Surrogate-model predictions

[surrogate r2SCAN meta-GGA] ZnSe [F-43m], F migration by the vacancy mechanism, zinc-blende, on Se's site, paired with a vacancy of Se, charge +1: migration barrier = 2.23 eV